Mn8InGaRe8 in I4/mmm, (411) surface
functional: ML-DFT-r2SCAN
surface energy γ: 2.31 J/m2

trigonal KCa₇Si₃O₁₂F₃ in P31c, #159, Ca-on-F antisite
functional: ML-r²SCAN with HSE06 band edges
remark: further charges may be stable
ε(−1/0) − Ev: 5.15 eV

tetragonal Zn₄Co₅ in I4/mmm, #139
functional: ML-DFT-r2SCAN
compression modulus: 148 GPa

film of ReTc on HfO₂
functional: ML-DFT-r2SCAN
remark: a learned potential made the glass; this method failed a lab check
effective workfunction Φ_eff: 4.08 eV

cubic NRh₂ in Fd3̄m, #227
functional: ML-DFT-r2SCAN
estimated energy gap: 0.00 eV

RuSb on diamond(001)
functional: ML-r²SCAN with HSE06 band edges
remark: this method failed a lab check
Schottky barrier Φn: 4.47 eV

triclinic TeSeF in P1̄, #2
functional: ML-r²SCAN+rVV10
plasma frequency ωp: 2.03 eV

orthorhombic Ti₃Al₇ in Cmmm, #65
functional: ML-DFT-r2SCAN
E_f: -0.41 eV per atom

orthorhombic RuSb in Pnma, #62, Ru/Sb site exchange, charge: 0
functional: ML-DFT-r2SCAN
site-exchange energy for two neighboring atoms: 3.02 eV

monoclinic ZrAs₂O₅ in C2/c, #15, substitutional Ge impurity at the As site
functional: an ML model of the study of a defect (r²SCAN, against HSE06's band edges)
remark: further charges may be stable
defect formation energy at mid-gap under the most favorable growth conditions: 1.38 eV

P3̄m1 MgI₂ (0001) deposited on Im3̄m Li (111)
functional: ML-r²SCAN+rVV10
remark: this method failed a lab check
interfacial work of separation: 0.29 J/m2

HgBiGe2S6 in P21
functional: ML-r²SCAN+rVV10
G: 13.9 GPa

I4₁/a CaWO₄ (001)/Fm3̄m CaF₂ (110) heterointerface, lattice match 2
functional: ML-r²SCAN+rVV10 with HSE06 band edges
valence band discontinuity ΔEv (positive if higher in CaWO₄): 1.52 eV

tetragonal Ca₃V₅Ni₂Pt₇W₇ in P4mm, #99
functional: ML-DFT-r2SCAN
plasma frequency ωp: 3.01 eV

ZnIn2GeN4 in I-42m, (110) surface
functional: ML-DFT-r2SCAN
surface energy γ: 1.71 J/m2

MgO–SiO₂–Ta₂O₅ glass (42.5 mol% MgO, 42.5 mol% SiO₂, 14.9 mol% Ta₂O₅)
functional: an ML model of a learned potential
mass density ρm: 4.28 g/cm^3

orthorhombic Rb₂O₂H₂TeF₄ in Cmc2₁, #36
functional: ML-DFT-r2SCAN
remark: without LO-TO splitting
highest-frequency Γ mode without LO–TO splitting: 3578 cm⁻¹

Si₅Te₈₆Se₉ glass (at.%)
functional: ML-r²SCAN with HSE06's shift
remark: a learned potential made the glass; this method failed a lab check
estimated band gap energy by the Tauc method: 0.56 eV

Si₀.₈₆Ba₀.₁₄O₀.₄₉N₀.₉₁ glass
functional: ML-DFT-r2SCAN
remark: a learned potential made the glass
static relative permittivity: 8.8

orthorhombic AgFe₂Si₄ in Immm, #71, Fe/Ag site exchange, charge: 0
functional: ML-DFT-r2SCAN
site-exchange energy for two neighboring atoms: 1.59 eV

BaPbTeO6 in P312, La on Ba's site
functional: ML-DFT-HSE06
remark: further charges may be stable
ε(0/+1) − Ev: 3.23 eV

triclinic Ga₄CoPdSe₈ in P1̄, #2
functional: ML-r²SCAN+rVV10
estimated energy gap: 0.30 eV

Fm3̄m Co₂FeAl (111) contact to Pnma BiF₃ (101)
functional: ML-r²SCAN+rVV10 with HSE06 band edges
remark: this method failed a lab check
Schottky barrier Φn: 1.46 eV

monoclinic CsNdSiS₄ in P2₁, #4, at 300 K
functional: ML-r²SCAN+rVV10
monoisotopic lattice thermal conductivity: 0.95 W/(m·K)